{"formula": "a-GeO2–SrO–ZrO2 (71 mol% GeO2, 21 mol% SrO, 8 mol% ZrO2)", "xc": "ML-r2SCAN+rVV10", "remark": "a learned potential made the glass", "density (d) [g cm⁻³]": 4.36}
{"formula": "amorphous Mn55Co26Hf19", "xc": "ML-DFT-r2SCAN", "remark": "a learned potential made the glass", "density (d) [g cm⁻³]": 8.96}